Estimates, from a fitted model

Table. ML-estimated θ_D [K].
Ce3Ir2O8Pt3 290
BaRhSb 200
Nb1.4Ru0.6 400
As6Be4Ca3Mn2 360
ZrAg2Sn 220
Ba0.8924Sr0.0276Fe4Sb12.04 290
In5La3 210
Ir2Si2Zr 340
Al4As4C3O16 370
CNi6Y6 270
AsPd3Pr 220
Te6Mo6Rh 180
LiLuMnNiF10 350
Ru12P5 [R3] 350
Al5CuFeNiSSi 460
LuAlAu 240
EuNi1.75Na0.2As2 230
Ir4Sb12Sm 250
TbRuBi 210
SrV2P2H6O14 450
ClO7VZn2 320
CaPtSb 240
LaNb6P4Sn3 340
Ru0.024Ni0.776CoSi [F-43m] 480
LaIrSb 230
Li3BaLaCeP4 330
Bi3Cd3Cl2 120
BiPt0.1I0.9 110
BiTi 220
Mg0.78Cd0.22F2 500
BiCd 120
Pd0.2Rh0.8 440